# A fitted model's guesses

Calculations on cubic RaCaHfSnO6 (F-43m) with ML-DFT-r2SCAN yield an energy difference between the first and second conduction bands of 0.66 eV.